Approximate values from a learned model (not simulated directly):

## YPtAuIn (space group F-43m)
ML-r²SCAN results
mean interband ε2 from 800 to 2500 nm: 38.7

## GdOCl (space group R-3m)
ML-r²SCAN results
Debye temperature of the mean phonon frequency: 464 K

## Ca2TiCu3Ga4 (space group P-4m2)
ML-r²SCAN results
highest plasma frequency: 4.55 eV

## Ba2YScZn19 (space group R3m)
ML-r²SCAN results
reflectance (650 nm): 59.4 %

## AlCl3 (space group C2/m)
ML-r2SCAN+rVV10 shifted to the HSE06 gap results
birefringence at long wavelengths: 0.033

## Ba2ScHO3 (space group I4mm)
ML-r2SCAN+rVV10 shifted to the HSE06 gap results
Abbe number: 31.6

## C12H14Zr3N16O6 (space group P-1)
ML-r2SCAN+rVV10 results
electron density of states mass: 9.2 m_e

## La3AlBPdW (space group I-4m2)
ML-r²SCAN results
reflectance (450 nm): 52.9 %